{"formula": "ZrPtBa2O6", "sg": "Fm-3m, No. 225", "case": "T/K = 300", "xc": "ML-r2SCAN meta-GGA", "frequency at which the normalised accumulated lattice thermal conductivity reaches 50% [cm⁻¹]": 73.6}
{"formula": "InMg2NaSe4", "sg": "P4212, No. 90", "case": "T/K = 300", "xc": "ML-r2SCAN+rVV10", "frequency at which the normalised accumulated lattice thermal conductivity reaches 50% [cm⁻¹]": 34.0}
{"formula": "Sr2S3O8", "sg": "P-1, No. 2", "case": "T/K = 300", "xc": "ML-r2SCAN meta-GGA", "frequency at which the normalised accumulated lattice thermal conductivity reaches 50% [cm⁻¹]": 39.3}
{"formula": "VUO5", "sg": "Pbcm, No. 57", "case": "T/K = 300", "xc": "ML-r2SCAN+U", "frequency at which the normalised accumulated lattice thermal conductivity reaches 50% [cm⁻¹]": 65.2}
{"formula": "HgCd4Sr2Se8", "sg": "R3m, No. 160", "case": "T/K = 300", "xc": "ML-r2SCAN+rVV10", "frequency at which the normalised accumulated lattice thermal conductivity reaches 50% [cm⁻¹]": 26.0}
{"formula": "CuB5Se8", "sg": "P-42m, No. 111", "case": "T/K = 300", "xc": "ML-r2SCAN+rVV10", "frequency at which the normalised accumulated lattice thermal conductivity reaches 50% [cm⁻¹]": 52.9}
{"formula": "Re2Nb6Mn3GeO24", "sg": "P21/c, No. 14", "case": "T/K = 300", "xc": "ML-r2SCAN meta-GGA", "frequency at which the normalised accumulated lattice thermal conductivity reaches 50% [cm⁻¹]": 59.7}
{"formula": "Co3K2S4", "sg": "Ibam, No. 72", "case": "T/K = 300", "xc": "ML-r2SCAN meta-GGA", "frequency at which the normalised accumulated lattice thermal conductivity reaches 50% [cm⁻¹]": 51.6}
{"formula": "W4Mn2Ti3Ca9O27", "sg": "Cc, No. 9", "case": "T/K = 300", "xc": "ML-r2SCAN+U", "frequency at which the normalised accumulated lattice thermal conductivity reaches 50% [cm⁻¹]": 55.8}
{"formula": "GaRbSeS", "sg": "I212121, No. 24", "case": "T/K = 300", "xc": "ML-r2SCAN meta-GGA", "frequency at which the normalised accumulated lattice thermal conductivity reaches 50% [cm⁻¹]": 42.4}
{"formula": "Sr4GeSe2", "sg": "I-42d, No. 122", "case": "T/K = 300", "xc": "ML-r2SCAN+rVV10", "frequency at which the normalised accumulated lattice thermal conductivity reaches 50% [cm⁻¹]": 43.4}
{"formula": "MgSrO2", "sg": "Cmcm, No. 63", "case": "T/K = 300", "xc": "ML-r2SCAN meta-GGA", "frequency at which the normalised accumulated lattice thermal conductivity reaches 50% [cm⁻¹]": 82.3}
{"formula": "Ba2GdB2O6I", "sg": "P21/m, No. 11", "case": "T/K = 300", "xc": "ML-r2SCAN meta-GGA", "frequency at which the normalised accumulated lattice thermal conductivity reaches 50% [cm⁻¹]": 38.6}
{"formula": "Sr2BeTa2O8", "sg": "C2/c", "case": "at 300 K", "xc": "ML-r2SCAN+U", "frequency at which the normalised accumulated lattice thermal conductivity reaches 50% [cm⁻¹]": 47.2}
{"formula": "SrBiS2I", "sg": "Cmcm", "case": "at 300 K", "xc": "ML-r2SCAN meta-GGA", "frequency at which the normalised accumulated lattice thermal conductivity reaches 50% [cm⁻¹]": 38.0}
{"formula": "AlCu2Ba2F12", "sg": "P-1, No. 2", "case": "T/K = 300", "xc": "ML-r2SCAN meta-GGA", "frequency at which the normalised accumulated lattice thermal conductivity reaches 50% [cm⁻¹]": 47.3}
{"formula": "PdIn4MnSe8", "sg": "I4/m, No. 87", "case": "T/K = 300", "xc": "ML-r2SCAN meta-GGA", "frequency at which the normalised accumulated lattice thermal conductivity reaches 50% [cm⁻¹]": 26.8}
{"formula": "CdSbPO6", "sg": "P-31c, No. 163", "case": "T/K = 300", "xc": "ML-r2SCAN meta-GGA", "frequency at which the normalised accumulated lattice thermal conductivity reaches 50% [cm⁻¹]": 72.6}
{"formula": "BZT (Ta2ZnBa3O9)", "case": "T/K = 300", "xc": "ML-r2SCAN meta-GGA", "frequency at which the normalised accumulated lattice thermal conductivity reaches 50% [cm⁻¹]": 71.6}
{"formula": "NbSnO4", "sg": "Cm, No. 8", "case": "T/K = 300", "xc": "ML-r2SCAN meta-GGA", "frequency at which the normalised accumulated lattice thermal conductivity reaches 50% [cm⁻¹]": 61.4}
{"formula": "Ba4SeI6", "sg": "P63mc", "case": "at 300 K", "xc": "ML-r2SCAN+rVV10", "frequency at which the normalised accumulated lattice thermal conductivity reaches 50% [cm⁻¹]": 20.1}
{"formula": "Cu12NbLa3Se4O24", "sg": "R-3c, No. 167", "case": "T/K = 300", "xc": "ML-r2SCAN meta-GGA", "frequency at which the normalised accumulated lattice thermal conductivity reaches 50% [cm⁻¹]": 39.0}
{"formula": "Mg4SbNTe", "sg": "Cmcm, No. 63", "case": "T/K = 300", "xc": "ML-r2SCAN+rVV10", "frequency at which the normalised accumulated lattice thermal conductivity reaches 50% [cm⁻¹]": 48.8}
{"formula": "GaSiPN4", "sg": "P-6m2, No. 187", "case": "T/K = 300", "xc": "ML-r2SCAN meta-GGA", "frequency at which the normalised accumulated lattice thermal conductivity reaches 50% [cm⁻¹]": 94}